Within ML-DFT (r2SCAN), amorphous Co72P13Ta15 (remark: a learned potential made the glass) is found to have an average CN of 12.
Within ML-DFT (r2SCAN), Ta46Ni31Ti23 amorphous alloy (at.%) (remark: a learned potential made the glass) is found to have an average CN of 13.
amorphous Co67B13Fe12Ta8 was studied in ML-DFT (r2SCAN) (remark: a learned potential made the glass), where its average CN equals 12.
a-P8Te16Se76 (at.%) was studied in ML-r2SCAN+rVV10 (remark: a learned potential made the glass), where its average CN equals 2.
Within ML-r2SCAN+rVV10, amorphous Si41H40N19 at 2.266 g/cm³ (remark: a learned potential made the glass; the potential biases the coordination) is found to have an average CN of 4.
a-Ni24Si67B9 (at.%) was studied in ML-DFT (r2SCAN) (remark: a learned potential made the glass), where its average CN equals 8.
Within ML-DFT (r2SCAN), Fe32Co30Si38 amorphous alloy (at.%) (remark: a learned potential made the glass) is found to have an average CN of 12.
a-As8Sb20Te20Se52 (at.%) was studied in ML-r2SCAN+rVV10 (remark: a learned potential made the glass), where its average CN equals 2.
Within ML-DFT (r2SCAN), Co69Hf6Si8B17 amorphous alloy (at.%) (remark: a learned potential made the glass) is found to have an average CN of 12.
Within ML-r2SCAN+rVV10, Hf80C20 amorphous alloy (2.819 g/cc) (remark: a learned potential made the glass; the potential biases the coordination) is found to have an average CN of 8.
Within ML-DFT (r2SCAN), a-W16Si55N29 (at.%) (remark: a learned potential made the glass) is found to have an average CN of 6.
Within ML-r2SCAN+rVV10, a-Ge33As44S23 (at.%) (remark: a learned potential made the glass) is found to have an average CN of 3.